Machine-learning estimates, not calculations

* In2O3, +1 state of Sb_int, bixbyite: ML-estimated HSE06 hopping barrier for long-range diffusion 1.09 eV
* wurtzite ZnO, Te on O moving with a neighbouring V_O with charge 0: surrogate r2SCAN hopping barrier for long-range diffusion 2.84 eV
* zinc-blende GaP, As interstitial, q = +1: surrogate r2SCAN migration barrier 0.61 eV
* GaSb (space group F-43m), Zr_Ga with a neighbouring V_Ga [+1], zinc-blende: estimated HSE06 diffusion barrier 1.98 eV
* HfZrO4, +1 state of interstitial Cu atoms, ordered ferroelectric: ML-estimated r2SCAN migration enthalpy 1.16 eV
* silicon, interstitially diffusing Sb in the +3 charge state: ML-estimated r2SCAN energy barrier for diffusion (excluding formation) 1.52 eV
* CdTe (space group F-43m), Cr atom at an interstitial site with charge +3, zinc-blende: estimated HSE06 kinetic barrier to long-range diffusion 1.01 eV
* Al (space group Fm-3m), Y_Al–V_Al pair, fcc: ML-predicted r2SCAN migration barrier 1.22 eV
* 4H-SiC, Mn_int in the +2 charge state: ML-predicted r2SCAN kinetic barrier to long-range diffusion 2.8 eV
* NiSi2 (space group Fm-3m), Y_Si–V_Si complex, fluorite-type: ML-r2SCAN migration barrier 2.11 eV
* La2O3, Pd atom at an interstitial site in the 0 charge state, hexagonal: ML-estimated r2SCAN diffusion barrier 0.7 eV
* ZnTe (space group F-43m), C interstitial carrying total charge 0, zinc-blende: ML-predicted r2SCAN migration enthalpy 0.56 eV
* Sc2O3 (space group Ia-3), Co atom at an interstitial site in charge state 0, bixbyite: ML-r2SCAN migration enthalpy 0.81 eV
* GaN, interstitially diffusing Lu in the +3 charge state, wurtzite: surrogate r2SCAN migration enthalpy 1.56 eV
* Pt (space group Fm-3m), substitutional Be on the Pt sublattice diffusing with a Pt vacancy, fcc: ML-estimated r2SCAN migration enthalpy 0.77 eV
* AlAs, He in interstitial configuration with charge 0, zinc-blende: ML-predicted HSE06 rate-limiting migration barrier 0.87 eV
* Nb (space group Im-3m), F_i, bcc: ML-predicted r2SCAN long-range migration barrier 0.74 eV
* HfSiO4 (space group I41/amd), migration of interstitial As, zircon-type, charge +5: ML-estimated r2SCAN migration barrier 1.48 eV
* CaF2 (space group Fm-3m), Br migration by the interstitial mechanism, fluorite-type, charge -1: surrogate r2SCAN migration energy 0.88 eV
* ZrO2 (space group P42/nmc), Sn migration by the interstitial mechanism, tetragonal, charge 0: estimated r2SCAN migration barrier 1.34 eV
* rhombohedral LiTaO3, Pd in interstitial configuration [0]: ML-r2SCAN kinetic barrier to long-range diffusion 0.64 eV
* BN (space group F-43m), Cu migration by the interstitial mechanism, zinc-blende, charge 0: ML-estimated r2SCAN energy barrier for diffusion (excluding formation) 0.6 eV
* ZnSe, As interstitial [+1], zinc-blende: ML-predicted r2SCAN migration barrier 0.58 eV
* litharge-type SnO, W_int carrying total charge +6: ML-r2SCAN migration barrier 1.59 eV
* InGaAs2, vacancy-assisted F on As sites (with V_As) in charge state -1, ordered zinc-blende: estimated r2SCAN migration barrier 2.37 eV
* SnO2 (space group P42/mnm), mobile interstitial Cu with charge +3, rutile: ML-predicted HSE06 energy barrier for diffusion (excluding formation) 0.54 eV
* GeO2 (space group P42/mnm), Ca_int [+2], rutile: estimated r2SCAN activation energy for migration 0.4 eV
* NiSi, Ru_Si bound to a nearest-neighbour Si vacancy, orthorhombic: surrogate r2SCAN hopping barrier for long-range diffusion 1.94 eV
* C, 0 state of Ag interstitial, diamond-cubic: surrogate r2SCAN kinetic barrier to long-range diffusion 1.76 eV
* AlN, Ta interstitial with charge +1, wurtzite: ML-r2SCAN migration barrier 1.84 eV
* WSe2 (space group P63/mmc), Br migration by the interstitial mechanism, bulk 2H, charge +1: ML-predicted HSE06 migration energy 0.92 eV
* β-Ga2O3, interstitial Sb atom, q = +1: surrogate r2SCAN kinetic barrier to long-range diffusion 0.62 eV